| Compound | Method | Remark | Predicted Tauc gap [eV] |
|---|---|---|---|
| amorphous SiBSrOx (Si:B:Sr = 43:36:21) | ML-r²SCAN with HSE06's shift | a learned potential made the glass; this method failed a lab check | 6.8 |
| amorphous TiLaTaBiOx (Ti:La:Ta:Bi = 52:19:17:12) | ML-r²SCAN with HSE06's shift | a learned potential made the glass; this method failed a lab check | 4.1 |
| amorphous Si45La35B20 oxide | ML-r²SCAN with HSE06's shift | a learned potential made the glass; this method failed a lab check | 6.5 |
| amorphous Ge–Se–S (39 at.% Ge, 27 at.% Se and 34 at.% S) | ML-r²SCAN with HSE06's shift | a learned potential made the glass; this method failed a lab check | 1.6 |